| Formula | Symmetry | Functional | Mean electron effective mass [electron masses] |
|---|---|---|---|
| ZrMgKF7 | Cmcm, no. 63 | ML-r2SCAN | 13.7 |
| CuSrLiO2 | C2/c, no. 15 | ML-r2SCAN | 0.77 |
| CaCrF4 | I4/mcm | ML-r2SCAN+U | 2.77 |
| WBe3N4 | Pmn21, no. 31 | ML-r2SCAN, without spin-orbit coupling, over all directions | 1.50 |
| RhAsSe | Pmn21, no. 31 | ML-r2SCAN | 0.50 |
| C10H8SrO11Zn | P2/c, no. 13 | ML-r2SCAN+rVV10 | 4.9 |
| ScGa(BO3)2 | R-3 | ML-r2SCAN | 3.3 |
| Sc2BC2F | Pnma | ML-r2SCAN | 0.69 |
| lithium scandate | R-3m, no. 166 | ML-r2SCAN | 1.00 |
| Sn3Mn4Sr3NaF22 | Pc, no. 7 | ML-r2SCAN+U | 1.71 |
| AgCu3Se2 | P-3m1 | ML-r2SCAN+rVV10 | 0.30 |
| NiCeO2I | Pmc21 | ML-r2SCAN+U | 10.2 |
| ZnMn3P4O14 | P21/c, no. 14 | ML-r2SCAN+U+rVV10 | 0.50 |
| NiFe14Mn2CaO26 | P21, no. 4 | ML-r2SCAN+U | 6.0 |
| strontium cyanamide | I-42d, no. 122 | ML-HSE06 with spin-orbit coupling where it matters, over all directions | 0.59 |
| K2CaP4O12 | I-4 | ML-HSE06 with spin-orbit coupling where it matters, over all directions | 0.53 |
| HfBaSe3 | R-3c, no. 167 | ML-r2SCAN | 0.29 |
| Ta3ThLi2AsO9 | P4/nmm, no. 129 | ML-r2SCAN | 0.58 |
| Hf2Zn5In6Te3As10 | P1 | ML-r2SCAN+rVV10 | 0.271 |
| Mg4CdGe2SbP5 | Cm | ML-r2SCAN | 0.253 |
| Pd2IOF | P21/c, no. 14 | ML-r2SCAN | 1.98 |
| RhCuMg2Sr2O8 | Cm, no. 8 | ML-r2SCAN | 4.0 |
| Hg3Cu6As4S12 | R3, no. 146 | ML-r2SCAN | 0.175 |
| neodymium tantalate | I-4, no. 82 | ML-r2SCAN | 1.56 |
| ordered CaSe0.5S0.5 | P4/mmm, no. 123 | ML-r2SCAN | 0.41 |
| ThNa2CaF8 | Pmmm, no. 47 | ML-r2SCAN | 6.3 |
| NbZn4Li3S8 | P2, no. 3 | ML-r2SCAN | 2.13 |
| Ga4CaO7 | C2/c, no. 15 | ML-r2SCAN | 0.37 |
| TaRb2Cl4F2 | C2/m, no. 12 | ML-r2SCAN+rVV10 | 16.9 |
| lithium chlorate | R3c, no. 161 | ML-r2SCAN | 2.40 |
| RbKPbCl6 | P312 | ML-r2SCAN+rVV10 | 1.61 |
| AcBr2F | R3m, no. 160 | ML-r2SCAN+rVV10 | 0.62 |